Q: What does ML-r2SCAN+rVV10 with HSE06 band edges give for a film of orthorhombic Sr2Ge(010) on monoclinic BiVO4(11-1)?
A: The valence offset (film less substrate) is 2.9 eV.

Q: What does ML-r2SCAN+rVV10 give for ordered CsI0.5Br3.5 [I4/mmm]?
A: The mean electron mass is 0.5 m_e.